Read every value below as a machine-learned estimate of what the stated method would give, not as a calculation or measurement. Some random noise has been added.

In this work, the relaxed adhesion energy (work per area to split the interface, minimized over which surface keeps the impurity) for W-ended WC(0001) (tungsten carbide structure) covered first with H at an areal density of 11.1 nm^-2 and then with Bi(0001) (remark: not checked against measurements) at the ML-predicted r2SCAN level is about 0.3 J/m2.
Here the relaxed work of separation (cost per unit area of detaching the film, with the impurity on the more favourable face) for Au(001) deposited over an amount of F equivalent to 0.82 ML on zircon-type ZrSiO4(101) (remark: not checked against measurements) is given by ML-predicted r2SCAN as 1.5 J/m2.
The ML-predicted r2SCAN result for the work of separation after relaxation of SnO2(110) (rutile structure) coated with Rh(001), with B at 1/3 monolayer coverage at the boundary (remark: not checked against measurements) is about 1.4 J/m².
For TiN(001)/C49-type TiSi2(111) with an amount of H equivalent to 1/4 ML between film and substrate (remark: not checked against measurements), the relaxed separation work (lower of the values for leaving the impurity on the film or on the substrate) at the ML-predicted r2SCAN level of theory is 0.5 J/m2.
The ML-predicted r2SCAN result for the work of separation after relaxation of a layer of Sr(001) on a substrate of TiC(001) (rock salt structure) with C at a coverage of 2.50 ML sandwiched between them (remark: not checked against measurements) is 0.92 J/m².
In the ML-predicted r2SCAN+rVV10 description of the interface between Au(001) and Al-ended Nb2AlC(0001) (211 MAX structure) containing 13.0 H atoms per square nanometre (remark: this method has passed no lab check, and failed one on pairs that react), the work of adhesion (energy per area to part the interface into relaxed surfaces, leaving the impurity where the energy is lower) is 1.4 J/m2.
